Estimated by a model fitted to DFT

At the ML-predicted HSE06 level, N on the O site next to Sc on the Hf site in polar orthorhombic HfO2 [Pca21, No. 29] shows a complex binding energy (neutral pair from neutral constituents, positive if bound) of 1.43 eV.
At the surrogate HSE06 level, N at a substitutional site next to Ni at an interstitial site in diamond (C) shows a complex binding energy (N_C′ + Ni_i′ → (N_C-Ni_i)′′, positive if bound) of 1.68 eV.
At the surrogate HSE06 level, I on the O site next to N at an interstitial site in cubic Sc2O3 shows a complex binding energy (I_O• + N_i′ → (I_O-N_i)×, positive if bound) of 0.63 eV.
At the ML-estimated HSE06 level, Mg on the Zr site next to a native O interstitial in monoclinic ZrO2 [P21/c, No. 14] shows a complex binding energy (Mg_Zr′′ + O_i× → (Mg_Zr-O_i)′′, positive if bound) of 0.47 eV.